Predictions of a model fitted to DFT for real and hypothetical materials (not first-principles results)

When C10H8Br2CuP2 [C2/c] is calculated with ML-r2SCAN+rVV10 shifted to the HSE06 gap, the static index of refraction (electronic only) is 1.95.

When Ca$_4$Ge$_3$Pb$_8$S$_{16}$Sn [P$\bar{1}$, No. 2] is calculated with ML-r2SCAN+rVV10 shifted to the HSE06 gap, the static index of refraction (electronic only) is 3.10.

When Cs2Ce(PO4)2 [P-3m1] is calculated with ML-r2SCAN shifted to the HSE06 gap, the static index of refraction (electronic only) is 1.71.

We ran ML-r2SCAN+rVV10 shifted to the HSE06 gap on Sb$_3$Sr$_3$Y [P2$_1$/c, No. 14] and found that its static index of refraction (electronic only) is 3.00.

We ran ML-r2SCAN shifted to the HSE06 gap with spin–orbit coupling on Sn$_4$SrTe$_5$ [Immm, No. 71] and found that its static index of refraction (electronic only) is 5.34.

We ran ML-r2SCAN shifted to the HSE06 gap on MgBe4Zn3CuP7 [P1] and found that its static index of refraction (electronic only) is 3.26.

When Ca(AsF6)F [P-1] is calculated with ML-r2SCAN shifted to the HSE06 gap, the static index of refraction (electronic only) is 1.440.

We ran ML-r2SCAN shifted to the HSE06 gap on FGaO [P2$_1$/c, No. 14] and found that its static index of refraction (electronic only) is 1.65.